Properties predicted by machine learning for possibly hypothetical materials (not simulated directly):

According to ML-r2SCAN+rVV10, Fm-3m PbSe(111) on I4/mmm WSi2(101) (remark: this method failed a lab check) has an interfacial work of separation of 0.80 J/m2.
At the ML-r2SCAN+rVV10 level, In (001) [I4/mmm] on KO (111) [Cmce] (remark: this method failed a lab check) shows an interfacial work of separation of 0.32 J/m2.